Output of a DFT surrogate (not calculations):

With ML-r²SCAN, we obtain for amorphous ZrO2-Ta2O5-TiO2 (molar ratio 47.9:22.7:29.4) (remark: a learned potential made the glass) a static dielectric constant of 22.5.
Calculations on amorphous Ge51As30Sb19 with ML-r²SCAN (remark: a learned potential made the glass) yield a static dielectric constant of 26.4.
With ML-r²SCAN, we obtain for amorphous Hf89Zr11 oxynitride with 47% N (remark: a learned potential made the glass) a static dielectric constant of 25.5.
With ML-r²SCAN, we obtain for amorphous Ge46S42Te12 (remark: a learned potential made the glass) a static dielectric constant of 18.2.
Calculations on amorphous Hf0.74Sr0.22Zr0.04O1.36N0.28 with ML-r²SCAN (remark: a learned potential made the glass) yield a static dielectric constant of 18.4.
With ML-r²SCAN, we obtain for amorphous Pt63Co24B13 oxynitride with 64% N (remark: a learned potential made the glass) a static dielectric constant of 16.4.
Calculations on amorphous Hf0.76Si0.24O0.58N0.95 with ML-r²SCAN (remark: a learned potential made the glass) yield a static dielectric constant of 20.9.
With ML-r²SCAN, we obtain for amorphous In68Sn17Ga15 oxide (remark: a learned potential made the glass) a static dielectric constant of 15.4.
Calculations on amorphous As57Se29Ga14 with ML-r²SCAN (remark: a learned potential made the glass) yield a static dielectric constant of 15.1.
Calculations on amorphous Si0.92Ca0.08O0.17N1.16 with ML-r²SCAN (remark: a learned potential made the glass) yield a static dielectric constant of 8.8.
Calculations on amorphous Zn53Ge24Al15In8 oxide with ML-r²SCAN (remark: a learned potential made the glass) yield a static dielectric constant of 11.2.
With ML-r²SCAN, we obtain for amorphous Ta2O5-doped ZrO2 (2 mol% Ta2O5) (remark: a learned potential made the glass) a static dielectric constant of 24.3.
With ML-r²SCAN, we obtain for amorphous Zr65Ti26Ta9 oxide (remark: a learned potential made the glass) a static dielectric constant of 24.7.
With ML-r²SCAN, we obtain for amorphous Al0.37Zr0.35La0.28O1.41N0.17 (remark: a learned potential made the glass) a static dielectric constant of 19.3.
With ML-r²SCAN, we obtain for amorphous HfO2-TiO2-Ta2O5 (molar ratio 59.1:37.3:3.6) (remark: a learned potential made the glass) a static dielectric constant of 22.2.
With ML-r²SCAN, we obtain for amorphous TiO2-SiO2 (45 mol% SiO2, balance TiO2) (remark: a learned potential made the glass) a static dielectric constant of 10.6.